1. La2Rh3PdGe4 (space group P-4m2): ML-DFT (r2SCAN) energy of the lowest plasmon mode 15 eV
2. Li2Ti3N4 (space group P63mc): ML-DFT (r2SCAN) net magnetization 0.00 Bohr magnetons per atom
3. K3HfSi3Rh2Au2 (space group P1): ML-DFT (r2SCAN) elastic stiffness constant C66 31 GPa
4. MoY2Cu (space group P4/mmm): ML-DFT (r2SCAN) bulk modulus divided by modulus of rigidity 2.3
5. Sc6Zn4Ga3Sn8Ir9 (space group P-4m2): ML-DFT (r2SCAN) interband contribution to ε2 at 1.25 eV 20
6. Lu3SnPb2Au3S10 (space group Ama2): ML-hybrid DFT (HSE06) optical birefringence 0.11
7. Ca3SiP4 (space group Pnma): ML-r2SCAN+rVV10 mass per unit volume 2.6 g/cc
8. Pb4ZrTi3O12 (PZT 25/75) (space group I4mm), Al replacing Zr, optimal growth conditions for forming the defect: ML-r2SCAN with HSE06 band edges (remark: further charges may be stable) formation energy at the VBM for charge state +2 1.2 eV
9. P-3m1 ZrS2(0001) on Fd-3m Si(110): ML-r2SCAN+rVV10 with HSE06 band edges CBO (ZrS2 − Si) 0.1 eV
10. Ga2AlCrS6 (space group I-4m2): ML-r2SCAN shifted to the HSE06 gap refractive index at 589 nm (E ⊥ c) 2.7
11. Sc3MgAu2 (space group Pmc21): ML-DFT (r2SCAN) interband contribution to ε2 at 1.5 eV 22
12. Y2NiIr (space group P21/m): ML-DFT (r2SCAN) elastic stiffness constant C44 43 GPa